Estimated by a model fitted to DFT

* tetragonal AgGaSe2 (103)/β-Ba2TiO4 (010) junction: estimated r2SCAN+rVV10 work of separation 0.81 J/m^2
* tetragonal V8N (100)/hexagonal SrCuAs (11-20) junction: estimated r2SCAN+rVV10 (remark: this method failed a lab check: work of separation) work of separation 2.52 J/m^2
* cubic Fe (111)/rock-salt LiF (100) junction: estimated r2SCAN+rVV10 (remark: this method failed a lab check: work of separation) work of separation 0.39 J/m^2
* tetragonal Ba2ZnN2 (101)/tetragonal PdS (001) junction: estimated r2SCAN+rVV10 work of separation 1.64 J/m^2
* fcc Rh (111)/hexagonal HfB2 (11-20) junction: estimated r2SCAN+rVV10 work of separation 5.3 J/m^2
* rhombohedral RbSmS2 (10-11)/cubic Na2Se (110) junction: estimated r2SCAN+rVV10 work of separation 0.47 J/m^2
* monoclinic CoGe (100)/rhombohedral Al2O3 (01-12) junction: estimated r2SCAN+rVV10 (remark: this method failed a lab check: work of separation) work of separation 0.97 J/m^2
* cubic TbHg (100)/tetragonal Hf5Te4 (110) junction: estimated r2SCAN+rVV10 work of separation 1.75 J/m^2
* orthorhombic LaInO3 (001)/cubic SrZrO3 (110) junction: estimated r2SCAN+rVV10 work of separation 2.98 J/m^2
* rhombohedral KErS2 (10-14)/rhombohedral TlSbTe2 (01-12) junction: estimated r2SCAN+rVV10 work of separation 0.43 J/m^2
* P63/mmc TaS2(0001) on Fm-3m CaS(100): estimated r2SCAN+rVV10 (remark: this method failed a lab check: work of separation) work of separation 0.42 J/m^2
* CaCu5-type YCo5 (10-10)/tetragonal Hf2Si (211) junction: estimated r2SCAN+rVV10 work of separation 4.58 J/m^2
* tetragonal Pd4S (110)/hexagonal Hf (0001) junction: estimated r2SCAN+rVV10 work of separation 4.97 J/m^2
* cubic ScPd3 (100)/cubic LaSn3 (110) junction: estimated r2SCAN+rVV10 work of separation 2.65 J/m^2
* delafossite PtCoO2 (0001)/wurtzite-derived Mg2PN3 (100) junction: estimated r2SCAN+rVV10 (remark: this method failed a lab check: work of separation) work of separation 2.84 J/m^2
* orthorhombic ZrPtGe (001)/cubic MgSe (100) junction: estimated r2SCAN+rVV10 (remark: this method failed a lab check: work of separation) work of separation 1.02 J/m^2
* tetragonal NaMgAs (101)/tetragonal Sr2ZnN2 (001) junction: estimated r2SCAN+rVV10 work of separation 1.11 J/m^2
* α2-Ti3Al (10-10)/tetragonal TaP (001) junction: estimated r2SCAN+rVV10 work of separation 4.73 J/m^2
* cubic FeRh (100)/tetragonal Zr2Ni (211) junction: estimated r2SCAN+rVV10 work of separation 4.08 J/m^2
* L21 Co2FeAl (110)/monoclinic Ga2Se3 (010) junction: estimated r2SCAN+rVV10 (remark: this method failed a lab check: work of separation) work of separation 1.56 J/m^2
* Pm-3m TiRe(111) on P42/mnm RuO2(100): estimated r2SCAN+rVV10 work of separation 5.39 J/m^2
* Y(0001) on RuO2(110) (rutile structure): estimated r2SCAN+rVV10 (remark: this method has passed no lab check, and failed one on pairs that react) work of separation 5.65 J/m^2
* orthorhombic ScGe2 (001)/SnSe (100) [Pnma] junction: estimated r2SCAN+rVV10 (remark: this method failed a lab check: work of separation) work of separation 0.66 J/m^2
* rhombohedral LaCuO3 (11-20)/orthorhombic Ir2Si (001) junction: estimated r2SCAN+rVV10 work of separation 2.72 J/m^2